A fitted model's guesses for real and hypothetical materials (not simulated directly)

ML-r²SCAN run on Ti3C2 (space group P-3m1) finished: sunlight absorbed by an opaque piece = 48.6 %
ML-r²SCAN run on Ca₂V₂Re (space group P4/mbm) finished: sunlight absorbed by an opaque piece = 46.9 %
ML-r²SCAN run on LaZnGe (space group P21/c) finished: sunlight absorbed by an opaque piece = 50.4 %
ML-r²SCAN run on Ga₃LiO (space group Cmcm) finished: sunlight absorbed by an opaque piece = 40.4 %